{"compound": "Y5Ti10In2Se18", "space_group": "P-31c", "method": "ML-r2SCAN+rVV10", "unscreened plasma frequency [eV]": 1.2}
{"compound": "amorphous SiO2/HfO2 with a mixed-oxide dipole layer (75% Ga, 25% V)", "method": "ML-r²SCAN", "remark": "a learned potential made the glass; this method failed a lab check; the HfO2 is largely crystalline", "Vt shift [V]": 0.08}
{"compound": "Mg4BeSe5", "space_group": "R3m", "method": "ML-r2SCAN, quasi-harmonic to first order", "αV/3 at 300 K (r2SCAN) [10⁻⁶/K]": 6}
{"compound": "Sn8TaNb7O28(102) surface", "space_group": "Cm", "method": "ML-r²SCAN", "E_ads(N) from r2SCAN [eV]": 1.2}
{"compound": "non-crystalline Ta–Bi–Ge–O (18.9 at.% Ta, 11.6 at.% Bi, 1.6 at.% Ge and 67.9 at.% O)", "method": "ML-r²SCAN", "remark": "a learned potential made the glass", "DC dielectric constant": 23}
{"compound": "Hf4Hg3TlC2(0001) surface", "space_group": "P-3m1", "method": "ML-r²SCAN", "work function Φ [eV]": 4.4}
{"compound": "ordered Sr0.25Ca0.75F2(210) surface", "space_group": "Pm-3m", "system": "from the bulk band edges", "method": "ML-HSE06", "ionization potential [eV]": 9.0}
{"compound": "MnB4O7", "space_group": "Cmcm", "system": "at 300 K", "method": "ML-r2SCAN+U", "lattice thermal conductivity κ_pure of isotopically pure material [W m-1 K-1]": 23}
{"compound": "Ba3NaTlSb2O8", "space_group": "P63/mmc", "method": "ML-HSE06", "high-frequency dielectric constant": 3.9}
{"compound": "Mg2Fe3Ni4O14(-111) surface", "space_group": "P1", "method": "ML-r2SCAN+U", "specific surface energy [J/m2]": 1.2}
{"compound": "non-crystalline GeSiSeS (atomic ratio Ge:Si:Se:S = 38:6:26:30)", "method": "ML-r2SCAN+rVV10", "remark": "a learned potential made the glass", "material density [g cm⁻³]": 3.8}
{"compound": "Ca6HfO8", "space_group": "Fm-3m", "method": "ML-HSE06", "high-frequency dielectric constant": 3.2}
{"compound": "Ag2HgO4", "space_group": "I41/a", "method": "ML-r²SCAN", "remark": "without LO-TO splitting", "highest Γ-point phonon frequency [1/cm]": 594}
{"compound": "C7H7IN2O", "space_group": "Imm2", "method": "ML-r2SCAN+rVV10", "me* [m0]": 4}
{"compound": "YbNaO2", "space_group": "R-3m", "method": "ML-r²SCAN", "remark": "without LO-TO splitting", "highest Γ-point phonon frequency [1/cm]": 494}
{"compound": "Si1−xGex (x = 0.0625)–Si1−xSnx (x = 0.125) heterointerface, coherently strained to (001)-oriented Si0.75Ge0.25", "method": "ML-HSE06+SOC", "remark": "this method failed a lab check", "valence band offset (Si0.9375Ge0.0625 relative to Si0.875Sn0.125) [eV]": -0.3}
{"compound": "Co3Be2Au", "space_group": "P-3m1", "method": "ML-r²SCAN", "estimated band gap [eV]": 0.0}
{"compound": "indium in ruthenium at 700 K", "method": "ML-r²SCAN", "grain boundary segregation free energy [eV]": -0.7}
{"compound": "Ba3V2O8", "space_group": "R3", "system": "(10-10) surface", "method": "ML-r²SCAN", "specific surface energy [J/m2]": 0.6}
{"compound": "In6TeO12", "space_group": "Pnnm", "system": "(110) surface", "method": "ML-r²SCAN", "specific surface energy [J/m2]": 1.2}
{"compound": "ordered Ta1.6Nb2.4N5(013) surface", "space_group": "Immm", "method": "ML-r²SCAN", "work function Φ [eV]": 3.8}
{"compound": "cubic spinel calcium ferrite(311) surface", "system": "from the bulk band edges", "method": "ML-r2SCAN+U", "ionization potential [eV]": 5.2}
{"compound": "La3WO7", "space_group": "C2221", "method": "ML-r2SCAN+U", "me* [m0]": 1.7}
{"compound": "non-crystalline ZrB (atomic ratio Zr:B = 58:42, mass density 3.122 g cm⁻³)", "method": "ML-r2SCAN+rVV10", "remark": "a learned potential made the glass", "formation energy E_f [eV per atom]": -0.1}
{"compound": "TiTa2O7", "space_group": "Pnna", "system": "Ti on Ta's site, in the growth that favours it most", "method": "ML-r2SCAN with HSE06 band edges", "remark": "further charges may be stable", "midgap formation energy [eV]": 0.5}
{"compound": "ZnFe2(SO4)2F2", "space_group": "P4/nmm", "method": "ML-r2SCAN+U", "remark": "without LO-TO splitting", "highest Γ-point phonon frequency [1/cm]": 1212}
{"compound": "non-crystalline TaAsSbSe (atomic ratio Ta:As:Sb:Se = 31:17:8:44)", "method": "ML-r²SCAN", "remark": "a learned potential made the glass", "DC dielectric constant": 19}
{"compound": "In2AgAuZn4", "space_group": "P4/nmm", "method": "ML-r²SCAN", "estimated band gap [eV]": 0.0}
{"compound": "non-crystalline GeAsSbSe (atomic ratio Ge:As:Sb:Se = 51:23:4:22)", "method": "ML-r2SCAN with HSE06's shift", "remark": "a learned potential made the glass; this method failed a lab check", "estimated Tauc bandgap Eg [eV]": 0.5}
{"compound": "amorphous Hf78La14Mo8 oxide", "method": "ML-r2SCAN+rVV10", "remark": "a learned potential made the glass", "material density [g cm⁻³]": 8.6}
{"compound": "Ta3Mn/zirconia interface", "method": "ML-r²SCAN", "remark": "a learned potential made the glass; this method failed a lab check", "Φm,eff [eV]": 4.0}
{"compound": "Ga2AlIrO6", "space_group": "P21/m", "method": "ML-HSE06", "estimated band gap [eV]": 2.8}